Predictions of a model fitted to DFT for known or invented materials:

[ML-r2SCAN+U+rVV10] Ti2VCl6 (C2/m): ΔH_f = -1.79 eV per atom
[ML-DFT-r2SCAN] monoclinic Ag3Ni3TeO8 (C2/m, No. 12): ΔH_f = -0.83 eV per atom